amorphous Hf38Y35Si27 oxide / ML-r²SCAN+rVV10 (remark: a learned potential made the glass) / tensile modulus: 113 GPa
FePt₂ (Cmcm) / ML-r2SCAN / free-carrier plasma frequency: 5.17 eV
Ge₃In₄Na₇(101̄2) slab (P3) / ML-r2SCAN / DFT-r2SCAN NH₃ adsorption energy: -0.62 eV
cubic ZrRh₃(100)/hexagonal boron nitride (0001) / ML-r²SCAN+rVV10 with HSE06 band edges (remark: this method failed a lab check) / barrier height ΦBn: 2.30 eV